Approximate values from a learned model for possibly hypothetical materials (not simulated directly)

When the HfS2 homobilayer with 3R stacking is calculated with ML-r²SCAN+rVV10 (remark: this method failed a lab check), the W_sep is 0.273 J/m2. We ran ML-r²SCAN on glassy Ga2O3-doped SnO2 (12.4 mol% Ga2O3) (remark: a learned potential made the glass) and found that its ε(0) is 14.1. When tetragonal Al1 Fe7 in I4/mmm is calculated with ML-r²SCAN, the shear modulus is 68 GPa. When a N-for-O substitution in monoclinic K3 O3 S1 V1 in P2_1/m is calculated with ML-r²SCAN with HSE06 band edges (remark: further charges may be stable), the (0/-) CTL above the VBM is 1.83 eV. We ran ML-r²SCAN on orthorhombic Fe2 Ga1 Ge2 Si1 Y2 in Pmmm and found that its unscreened plasma frequency is 2.26 eV. We ran ML-r²SCAN+rVV10 on the gallium(010)/Sr-terminated strontium hafnate (010) (orthorhombic perovskite structure) interface (remark: this method failed a lab check) and found that its ideal work of separation is 0.97 J/m2. We ran ML-r²SCAN+rVV10 with HSE06 band edges on single-layer zirconium diselenide in contact with rhodium ditelluride (remark: this method failed a lab check) and found that its n-type SBH is 0.27 eV. When glassy Sc2O3-doped ZrO2 (7 mol% Sc2O3) is calculated with ML-r²SCAN+rVV10 (remark: a learned potential made the glass), the mass density ρm is 5.34 g/cc. We ran ML-r²SCAN on cubic yttrium monoantimonide (YSb) in Fm-3m and found that its resistivity ρ at 300 K is 22.6 uOhm cm. We ran ML-r²SCAN on glassy B41Mo36Co23 (remark: a learned potential made the glass; the modulus is about 15% above a fully relaxed glass's) and found that its elastic modulus (E) is 251 GPa. We ran ML-r²SCAN on a single Sr ↔ Ca site swap in cubic ordered Sr0.25Ca0.75Te in Pm-3m (charge: 0) and found that its swap energy ΔE_swap for two nearby atoms is -0.08 eV. We ran ML-r²SCAN on monoclinic Ba2 C1 Ru2 Si2 in C2/m and found that its shear modulus is 34.5 GPa. When a Mg-for-Bi substitution in cubic Bi4 Cu3 La3 in I-43d is calculated with ML-r²SCAN+rVV10 with HSE06 band edges (remark: further charges may be stable), the (0/-) CTL above the VBM is 0.06 eV. When a neutral Fe monovacancy in cubic Fe3 Ga3 Li2 Rh8 in Pm-3m (iron chemical potential at its upper limit) is calculated with ML-r²SCAN, the E_f is 2.46 eV. We ran ML-r²SCAN on the (100) surface of CaMoO3 in Pbcm and found that its surface energy σ is 1.36 J/m2. We ran ML-r²SCAN+rVV10 with HSE06 band edges on the barium(110)/SrO-terminated strontium titanate (001) (cubic perovskite structure) interface and found that its n-type SBH is 0.04 eV. We ran ML-r²SCAN on trigonal Ir1 Mg3 Rh2 Y3 in P-3m1 and found that its ΔHf is -0.63 eV/atom. We ran ML-r²SCAN on the (0001) surface of rhombohedral Al2 Ba1 Ga1 in R-3m and found that its E_ads of CO (r2SCAN) is -1.14 eV. When Sc6SnSb5 in C2/m is calculated with ML-r²SCAN+rVV10, the ΔHf is -1.02 eV/atom. We ran ML-r²SCAN+rVV10 on triclinic Ge1 N4 Ni3 Rh1 Si3 in P-1 and found that its predicted energy gap is 0.00 eV. We ran an ML model of the study of adsorption in HSE06+D4 (starting from r²SCAN+rVV10's structures) on the (111) surface of cubic Ag7 Ga1 in Fm-3m and found that its ΔE_H* (HSE06+D4) is 0.04 eV. We ran ML-HSE06 on orthorhombic As2 Sr1 Zn2 in Fddd and found that its predicted energy gap is 1.02 eV. When the (112) surface of tetragonal Ga1 La5 Pt2 in I4/mcm is calculated with ML-r²SCAN, the workfunction is 2.65 eV. When monolayer α-In2Se3 (octahedral In down) on Au(111) is calculated with ML-r²SCAN+rVV10 with HSE06 band edges (remark: this method failed a lab check), the n-type SBH is -0.43 eV.